Estimates for ideal, clean interfaces

ML-estimated r²SCAN+rVV10 gives NbSe3 (001) on Pt2Ge (10-10) a work per unit area to separate the interface into two free surfaces of 1.2 J/m2.
ML-estimated r²SCAN+rVV10 predicts that Os(0001) on Ti-ended TiB2(0001) (aluminium diboride structure) (remark: this method has passed no lab check, and failed one on pairs that react) has a reversible work per unit area to separate the interface into two free surfaces of 6 J/m2.
ML-estimated r²SCAN+rVV10 predicts that TmTl (111) on NbGa3 (001) has a work per unit area to separate the interface into two free surfaces of 2.3 J/m2.
ML-estimated r²SCAN+rVV10 gives P-31c Ti3O(10-10) on I4/mmm In(001) a work per unit area to separate the interface into two free surfaces of 2.5 J/m2.
ML-estimated r²SCAN+rVV10 predicts that Bi2MgO6 (101) on AlPO4 (10-10) has a work per unit area to separate the interface into two free surfaces of 1.2 J/m2.
ML-estimated r²SCAN+rVV10 gives MgF2 (100) on BaCu2O2 (001) a work per unit area to separate the interface into two free surfaces of 0.6 J/m2.
ML-estimated r²SCAN+rVV10 gives PtTe2 (0001) on RbDyO2 (0001) (remark: this method failed a lab check: work of separation) a work per unit area to separate the interface into two free surfaces of 0.3 J/m2.
ML-estimated r²SCAN+rVV10 gives ScF3 (110) on AgAlO2 (10-10) a work per unit area to separate the interface into two free surfaces of 0.7 J/m2.
ML-estimated r²SCAN+rVV10 gives TiTe2 (0001) on PbTe (100) (remark: this method failed a lab check: work of separation) a work per unit area to separate the interface into two free surfaces of 0.4 J/m2.
ML-estimated r²SCAN+rVV10 gives Ni3S2 (10-11) on YPt2 (111) a work per unit area to separate the interface into two free surfaces of 2.6 J/m2.
ML-estimated r²SCAN+rVV10 gives P42/mnm CoGa3(100) on Fdd2 Ba3P4(100) (remark: this method failed a lab check: work of separation) a work per unit area to separate the interface into two free surfaces of 1.7 J/m2.
ML-estimated r²SCAN+rVV10 gives P4/mmm CoPt(100) on I-42d CdSiAs2(110) (remark: this method failed a lab check: work of separation) a work per unit area to separate the interface into two free surfaces of 2.5 J/m2.
ML-estimated r²SCAN+rVV10 predicts that ScRh3 (110) on AlTi4N3 (0001) has a work per unit area to separate the interface into two free surfaces of 5.3 J/m2.
ML-estimated r²SCAN+rVV10 predicts that Fm-3m MgO(100) on Pmn21 Ag3PS4(100) has a work per unit area to separate the interface into two free surfaces of 0.5 J/m2.
ML-estimated r²SCAN+rVV10 gives Ta2N (10-10) on YAg (110) a work per unit area to separate the interface into two free surfaces of 2.8 J/m2.
ML-estimated r²SCAN+rVV10 gives the interface between Sr (001) and Ca-terminated CaTiO3 (010) (remark: this method failed a lab check: a work of adhesion's change between two substrates) a reversible work per unit area to separate the interface into two free surfaces of 0.7 J/m2.
ML-estimated r²SCAN+rVV10 gives ThN (100) on Ru (0001) a work per unit area to separate the interface into two free surfaces of 3 J/m2.
ML-estimated r²SCAN+rVV10 gives P63/mmc InSe(0001) on P63/mmc Zr2N2S(0001) a work per unit area to separate the interface into two free surfaces of 0.3 J/m2.
ML-estimated r²SCAN+rVV10 predicts that Mo3Si (100) on Mo5Ge3 (100) has a work per unit area to separate the interface into two free surfaces of 3.5 J/m2.
ML-estimated r²SCAN+rVV10 predicts that Na (100) on TiRu (110) has a work per unit area to separate the interface into two free surfaces of 1.3 J/m2.
ML-estimated r²SCAN+rVV10 predicts that CuScS2 (11-20) on Ca4Al6O13 (100) has a work per unit area to separate the interface into two free surfaces of 1 J/m2.
ML-estimated r²SCAN+rVV10 predicts that Nb5B6 (010) on Nb (110) has a work per unit area to separate the interface into two free surfaces of 4.3 J/m2.
ML-estimated r²SCAN+rVV10 predicts that Pm-3m FeNi3(100) on P63/mmc C(0001) has a work per unit area to separate the interface into two free surfaces of 0.9 J/m2.
ML-estimated r²SCAN+rVV10 predicts that BaMoO3 (110) on Sc3InN (110) has a work per unit area to separate the interface into two free surfaces of 1.9 J/m2.